Q: What does ML-r2SCAN+rVV10 with HSE06 band edges give for monolayer PbI2 on graphite (remark: this method failed a lab check)?
A: The electron injection barrier is 0.23 eV.

Task: estimate the ML-r2SCAN+rVV10 with HSE06 band edges result for ML PtTe2 on an Y(0001) electrode (remark: this method failed a lab check).
Answer: electron injection barrier 0.98 eV

Task: estimate the ML-r2SCAN+rVV10 with HSE06 band edges result for ML ZrS2 on a Pt3Sn(111) electrode (remark: this method failed a lab check).
Answer: electron injection barrier 0.47 eV

Q: What does ML-r2SCAN+rVV10 with HSE06 band edges give for ML Bi2Se3 on a PdBi2 electrode (remark: this method failed a lab check)?
A: The electron injection barrier is -0.83 eV.

Q: What does ML-r2SCAN+rVV10 with HSE06 band edges give for ML WSSe (S side down) on a Tl(10-10) electrode (remark: this method failed a lab check)?
A: The electron injection barrier is 0.24 eV.

Q: What does ML-r2SCAN+rVV10 with HSE06 band edges give for ML WSi2N4 on a Re(10-10) electrode (remark: this method failed a lab check)?
A: The electron injection barrier is 0.76 eV.

Q: What does ML-r2SCAN+rVV10 with HSE06 band edges give for monolayer PbI2 on Pt(100) (remark: this method failed a lab check)?
A: The electron injection barrier is 0.93 eV.

Task: estimate the ML-r2SCAN+rVV10 with HSE06 band edges result for monolayer α-In2Se3 (tetrahedral In down) on Ir(100) (remark: this method failed a lab check).
Answer: electron injection barrier 0.12 eV